ML-r2SCAN+D3 gives amorphous As23Ga28Se49 (remark: a learned potential made the glass) an energy of formation per atom of -0.37 eV per atom. ML-HSE06 hybrid DFT gives Sc$_{3}$BiO$_{6}$ (Cmc2$_{1}$) an estimated E$_{g}$ of 3.37 eV.